Values estimated by a neural network:

Formula, Symmetry, Method, Effective hole mass [m0]
ZnAsS3, C2/m, ML-r2SCAN+rVV10, 0.9